| Formula | Space group | Theory | Remark | Result |
|---|---|---|---|---|
| AuZn deposited on GaN(000-1) | - | ML-r²SCAN with HSE06 band edges | this method failed a lab check | hole barrier height 1.5 eV |
| molybdenum germanide (Mo7Ge) | Pm-3 | ML-DFT (r2SCAN) | - | crystal binding energy relative to isolated atoms 5.4 eV per atom |